# Learned estimates of DFT results for real and hypothetical materials

compound & theory & remark & result \\
\hline
Ta0.8Si0.2O0.64P0.64 in contact with 4H-SiC & ML-r²SCAN with hybrid band edges & a learned potential made the glass; this method failed a lab check & ΔE_c (Ta0.8Si0.2O0.64P0.64 relative to 4H-SiC) 0.10 eV \\
AlTaO4 in contact with InGaAs2 & ML-r²SCAN with hybrid band edges & a learned potential made the glass; this method failed a lab check & ΔE_c (AlTaO4 relative to InGaAs2) 2.54 eV \\
amorphous Hf0.8Sr0.2O1.54N0.17 on monolayer WSe2 & ML-r²SCAN with hybrid band edges & a learned potential made the glass; this method failed a lab check & ΔE_c (Hf0.8Sr0.2O1.54N0.17 relative to WSe2) 2.30 eV \\
Zr0.6Zn0.4O1.6 in contact with 4H-SiC & ML-r²SCAN with hybrid band edges & a learned potential made the glass; this method failed a lab check & ΔE_c (Zr0.6Zn0.4O1.6 relative to 4H-SiC) 0.13 eV \\
amorphous TaN on monolayer WSe2 & ML-r²SCAN with hybrid band edges & a learned potential made the glass; this method failed a lab check & ΔE_c (TaN relative to WSe2) 0.81 eV \\
Hf2La2O7 in contact with InGaAs2 & ML-r²SCAN with hybrid band edges & a learned potential made the glass; this method failed a lab check & ΔE_c (Hf2La2O7 relative to InGaAs2) 2.89 eV \\
Ge0.9Y0.1Se1.95 in contact with GaN & ML-r²SCAN with hybrid band edges & a learned potential made the glass; this method failed a lab check & ΔE_c (Ge0.9Y0.1Se1.95 relative to GaN) 0.90 eV \\
Ca2Nb2O7 in contact with 1L-MoS2 & ML-r²SCAN with hybrid band edges & a learned potential made the glass; this method failed a lab check & ΔE_c (Ca2Nb2O7 relative to MoS2) 2.14 eV \\
amorphous N0.7Si0.3O2.35 on 4H-SiC & ML-r²SCAN with hybrid band edges & a learned potential made the glass; this method failed a lab check & ΔE_c (N0.7Si0.3O2.35 relative to 4H-SiC) 2.31 eV \\
Be0.7Si0.3O1.3 in contact with InGaAs2 & ML-r²SCAN with hybrid band edges & a learned potential made the glass; this method failed a lab check & ΔE_c (Be0.7Si0.3O1.3 relative to InGaAs2) 4.29 eV \\
Y0.7Ge0.3O1.2N0.3 in contact with AlGaAs2 & ML-r²SCAN with hybrid band edges & a learned potential made the glass; this method failed a lab check & ΔE_c (Y0.7Ge0.3O1.2N0.3 relative to AlGaAs2) 0.88 eV \\
SmInO3 in contact with 4H-SiC & ML-r²SCAN with hybrid band edges & a learned potential made the glass; this method failed a lab check; 4f levels left out & ΔE_c (SmInO3 relative to 4H-SiC) -1.43 eV \\